Surrogate-model predictions

{"compound": "hexagonal NbAu₂(101̄1)/B1 CdO(100) stack", "method": "ML-estimated r2SCAN+rVV10", "remark": "this method failed a lab check: work of separation", "work of separation [J/m²]": 2}
{"compound": "I4/mmm Gd2BiO2(103) on Fm-3m La(100)", "method": "ML-estimated r2SCAN+rVV10", "work of separation [J/m²]": 2}
{"compound": "tetragonal VNi₃(112)/orthorhombic Ag₂BaSnSe₄(010) stack", "method": "ML-estimated r2SCAN+rVV10", "remark": "this method failed a lab check: work of separation", "work of separation [J/m²]": 1.9}
{"compound": "trigonal SiTe₂(0001)/tetragonal WSi₂(101) stack", "method": "ML-estimated r2SCAN+rVV10", "work of separation [J/m²]": 1.1}
{"compound": "P63/mmc Ti(10-10) on P63/m Si3N4(10-10)", "method": "ML-estimated r2SCAN+rVV10", "remark": "this method failed a lab check: work of separation", "work of separation [J/m²]": 4.1}
{"compound": "hexagonal LaZn₅(112̄1)/cubic ZrRh₃(111) stack", "method": "ML-estimated r2SCAN+rVV10", "work of separation [J/m²]": 3.5}
{"compound": "tetragonal CuAl₂(101)/rhombohedral SnSb₂Te₄(0001) stack", "method": "ML-estimated r2SCAN+rVV10", "remark": "this method failed a lab check: work of separation", "work of separation [J/m²]": 0.7}
{"compound": "P4/mmm FeNi(100) on Im-3m Ir3Ge7(110)", "method": "ML-estimated r2SCAN+rVV10", "work of separation [J/m²]": 3.2}
{"compound": "P42/mnm CoF2(101) on P-3m1 Mg3Sb2(10-11)", "method": "ML-estimated r2SCAN+rVV10", "work of separation [J/m²]": 0.9}
{"compound": "hexagonal YB₂(101̄1)/rhombohedral As(0001) stack", "method": "ML-estimated r2SCAN+rVV10", "work of separation [J/m²]": 1.4}
{"compound": "cubic SrMg(110)/CsCl-type YbPd(111) stack", "method": "ML-estimated r2SCAN+rVV10", "work of separation [J/m²]": 2.1}
{"compound": "body-centered cubic V(100)/hexagonal TiB₂(0001) stack", "method": "ML-estimated r2SCAN+rVV10", "work of separation [J/m²]": 6.9}
{"compound": "monoclinic Pd₅B₂(201)/hexagonal close-packed Os(101̄1) stack", "method": "ML-estimated r2SCAN+rVV10", "work of separation [J/m²]": 4.4}
{"compound": "cubic VH₂(111)/bcc Cr(111) stack", "method": "ML-estimated r2SCAN+rVV10", "work of separation [J/m²]": 3.2}
{"compound": "D0a Cu₃Al(001)/hexagonal TiB₂(101̄1) stack", "method": "ML-estimated r2SCAN+rVV10", "work of separation [J/m²]": 3.3}
{"compound": "Pm-3m PrMg(100) on Pnnm NiSb2(010)", "method": "ML-estimated r2SCAN+rVV10", "work of separation [J/m²]": 2.7}